Estimates for ideal, clean interfaces

PtSn (10-10)/SrNbO$_3$ (100); ML-estimated r2SCAN+rVV10; work of separation: 1.6 J/m²